Estimated by a model fitted to DFT

AuSn(10-11) deposited on PrBr<sub>3</sub>(11-20); estimated r2SCAN+rVV10 (remark: this method failed a lab check: work of separation); work per unit area to separate the interface into two free surfaces 0.35 J/m²
Nb<sub>5</sub>N<sub>6</sub>(10-10) deposited on CaGeN<sub>2</sub>(110); estimated r2SCAN+rVV10 (remark: this method failed a lab check: work of separation); work per unit area to separate the interface into two free surfaces 2.97 J/m²